# Surrogate-model predictions (not simulated directly)

[ML-r²SCAN] (211)-oriented V₂AcLi₂O₆ surface (space group P4/mmm): γ_surf = 1.15 J m-2